Ta4MnPd3 (Pmmm)
functional: ML-r2SCAN meta-GGA
plasma frequency: 4.98 eV